Approximate values from a learned model for possibly hypothetical materials

Hf3MnAl3Si2 (P-62m)
functional: ML-r²SCAN
lowest plasma frequency: 1.8 eV